Estimated by a model fitted to DFT

{"compound": "trigonal CaZn2As2(0001) covered by cubic Ge(111)", "method": "estimated r2SCAN+rVV10", "ideal work of separation [J/m²]": 1.28}